amorphous Nb82Ba18 oxynitride with 35% N
functional: ML-r2SCAN+rVV10
remark: a learned potential made the glass
formation energy E_f: -2.4 eV/atom

single-layer WSSe (S side down)/TiN(100)
functional: ML-r2SCAN+rVV10
work of adhesion W_adh for rigid separation: 0.7 J/m^2

Cu3Au(111) on OsB2(110) (ruthenium diboride structure)
functional: ML-r2SCAN+rVV10
remark: this method failed a lab check
work of separation: 3.1 J/m^2

MoTe5 (Cmcm), (041) surface
functional: ML-r2SCAN+D4
γ_surf: 0.2 J/m^2

CoCu3Si9PPt5 (Pmn21)
functional: ML-DFT-r2SCAN
shear modulus G: 74 GPa

interface of β-Al1.25In0.5Ga0.25O3 with β-Al1.25In0.25Ga0.5O3 (substrate: β-Al0.5Ga1.5O3(−201))
functional: an ML model of a dielectric-dependent hybrid + SOC
remark: this method failed a lab check
valence band step from β-Al1.25In0.25Ga0.5O3 to β-Al1.25In0.5Ga0.25O3: 0.3 eV

single-layer α-In2Se3 (octahedral In down)/TiN(110)
functional: ML-r2SCAN+rVV10 with HSE06 band edges
remark: this method failed a lab check
Schottky barrier to the conduction band: -0.1 eV

KScZrTaN4 (P1)
functional: ML-DFT-r2SCAN
bulk modulus B0: 171 GPa